{"compound": "Ta(110) on Li2SiO3(100) (lithium metasilicate structure)", "method": "ML-r²SCAN+rVV10 with HSE06 band edges", "electron barrier [eV]": 2.06}
{"compound": "TiHg2O4", "space_group": "P4_2/mbc", "system": "N atom occupying an O lattice site", "method": "ML-r²SCAN with HSE06 band edges", "remark": "further charges may be stable", "transition level above valence band (0/-1) [eV]": 1.22}